Task: estimate the ML-r²SCAN result for Sr2Sb2O7 weberite.
Answer: me* 0.34 m_e

Q: What does ML-r²SCAN give for the (S_H + H_S) defect complex in C7H12O10PbS (space group #2) (charge: 0)?
A: The formation energy of a pair of neighbouring anti-site defects is 1.67 eV.

Q: What does ML-r2SCAN+rVV10 give for the MgGeP2(001)/PtSi(101) interface (remark: this method failed a lab check)?
A: The work of separation W_sep is 2.13 J/m2.

Q: What does ML-r²SCAN give for InMo2S4 (space group #166)?
A: The ΔHf is -0.79 eV/atom.

Q: What does ML-r²SCAN give for amorphous Fe46B37Co11P6 (remark: a learned potential made the glass)?
A: The mass density is 6.87 g/cc.

Q: What does ML-r2SCAN+rVV10 give for CaAg2HfO4 (space group #13)?
A: The direction-averaged phonon thermal conductivity of the isotopically pure crystal at room temperature from the Boltzmann transport equation with r2SCAN is 7.0 W/(m·K).

Task: estimate the ML-r2SCAN+rVV10 result for the PtAl(100)/Ta3S2(010) interface (remark: this method failed a lab check).
Answer: work of separation W_sep 0.77 J/m2

Task: estimate the ML model of a dielectric-dependent hybrid + spin-orbit coupling result for β-Al1.25In0.25Ga0.5O3/β-Al0.25Ga1.75O3 on β-Al1.5In0.5O3(010) (remark: this method failed a lab check).
Answer: conduction band discontinuity ΔEc (positive if higher in β-Al0.25Ga1.75O3) -0.49 eV

Task: estimate the ML-r2SCAN+rVV10 result for CuTiP2S6 (space group P2/c).
Answer: me* 3.3 m_e

Q: What does ML-r2SCAN+rVV10 give for the Al2OSe2(10-1) surface (space group #9)?
A: The ionization potential is 6.30 eV.

Task: estimate the ML-r2SCAN+rVV10 result for a Pb(001)/AlF3(11−20) stack (remark: this method failed a lab check).
Answer: work of separation W_sep 0.20 J/m2

Q: What does ML-r2SCAN with HSE06 band edges give for the V_Y defect in YAgO2 (space group #166) (at the chemical potential limit most favorable to the defect) (remark: further charges may be stable)?
A: The ΔHf (EF = E_VBM + Eg/2) is 2.89 eV.

Task: estimate the ML-r2SCAN+rVV10 result for Y4CdAuSe2 (space group P2/m).
Answer: estimated E_gap 0.00 eV

Q: What does ML-r2SCAN+rVV10 give for the Ca2PdBi2(11-2) surface (space group #12)?
A: The work function φ is 3.77 eV.

Task: estimate the ML-r2SCAN+rVV10 result for Cs7Ra8Hg8BiTeAs7 (space group #1).
Answer: estimated E_gap 0.28 eV

Task: estimate the ML-r2SCAN, quasi-harmonic to first order result for NdMoO4Cl (space group Pbam).
Answer: direction-averaged linear expansion coefficient αL(300 K) computed with the r2SCAN functional 11.5 10⁻⁶/K